Learned estimates of DFT results (not simulated directly).

ML-r²SCAN gives monoclinic hafnium chromium boride (Hf₂CrB₂) (P2/m) an elastic stiffness constant C11 of 380 GPa.